The numbers that follow are not calculations or measurements: all are machine-learned estimates of what the specified method would give. Some random noise has been added.

Based on ML-r2SCAN, the minimum segregation energy (interface minus semiconductor interior, at the most favourable site) for the Se-on-Si substitution at the HfGe/Si(001) interface (remark: an idealized interface) is estimated at about -2.1 eV.
In ML-HSE06, the association energy (energy released on pairing, with all species neutral) associated with a defect pair in quartz-type GeO2 with Bi occupying one O site next to one Au atom in place of a host Ge atom is 4.2 eV.
The ML-r2SCAN prediction for the segregation energy (energy change on moving the dopant from inside the semiconductor to its most stable interface site) of an interface between CaGe2 (CaSi2 type) and Si(111) containing the Be_Si substitutional defect (remark: an idealized interface) is about -0.76 eV.
In the case of a monovacancy adjacent to substitutional Ba on the Ge site in germanium, the defect-pair binding energy (all species neutral, positive for attraction) from ML-HSE06 is about 2.91 eV.
The ML-r2SCAN data give the interface segregation energy (referenced to the dopant inside the semiconductor, negative if the best interface site attracts it) for the W interstitial at the interface between WSi2 and Si(001) (remark: an idealized interface) as -2.8 eV.
As for a single Ru interstitial at the La/Si(110) interface (remark: an idealized interface), the interfacial segregation energy (energy at the preferred interface site, taking the semiconductor interior as zero) with ML-r2SCAN comes out at -3.0 eV.
